According to ML-r²SCAN, As$_{2}$P$_{3}$N$_{5}$O$_{5}$ (Cc) has a vibrational free energy (298 K) of 76 meV/atom.
According to ML-r²SCAN, Mn$_{2}$BeFeSn (P6$_{3}$/mmc) has a vibrational free energy (298 K) of -4 meV/atom.
At the ML-r²SCAN level, SrCaAl$_{4}$O$_{8}$ (P2$_{1}$) shows a vibrational free energy (298 K) of 58 meV/atom.
At the ML-r²SCAN level, Ca$_{2}$AlSiP (P2$_{1}$/m) shows a vibrational free energy (298 K) of -3 meV/atom.
According to ML-r2SCAN+U, NaAg(PO$_{3}$)F (P$\bar{6}$c2) has a vibrational free energy (298 K) of 32 meV/atom.
At the ML-r²SCAN level, Sr$_{2}$V$_{2}$O$_{7}$ (Imma) shows a vibrational free energy (298 K) of 35 meV/atom.
At the ML-r²SCAN level, FrBP$_{2}$H$_{6}$ (P4/nmm) shows a vibrational free energy (298 K) of 139 meV/atom.
According to ML-r²SCAN, BeGa$_{2}$GeN$_{4}$ (P3m1) has a vibrational free energy (298 K) of 71 meV/atom.
At the ML-r²SCAN level, Sm2HfO5 (Pnma) shows a vibrational free energy (298 K) of 27 meV/atom.
At the ML-r²SCAN level, La$_{4}$Cu$_{2}$SbAsS$_{10}$ (P3m1) shows a vibrational free energy (298 K) of -22 meV/atom.
According to ML-r2SCAN+U, AlFeF$_{6}$ (P$\bar{3}$1c) has a vibrational free energy (298 K) of 39 meV/atom.
At the ML-r²SCAN level, Sc$_{5}$Sb$_{3}$S (P6$_{3}$/mcm) shows a vibrational free energy (298 K) of -19 meV/atom.
According to ML-r2SCAN+U, Fe2Ti8O19 (C2/m) has a vibrational free energy (298 K) of 51 meV/atom.
At the ML-r2SCAN+rVV10 level, CsRb$_{2}$Zn$_{3}$Sb$_{2}$ (R$\bar{3}$m) shows a vibrational free energy (298 K) of -78 meV/atom.
At the ML-r²SCAN level, BaTiWO$_{6}$ (P312) shows a vibrational free energy (298 K) of 32 meV/atom.
According to ML-r²SCAN, Hf3Mg4Sb2Mo3O23 (P21/c) has a vibrational free energy (298 K) of 48 meV/atom.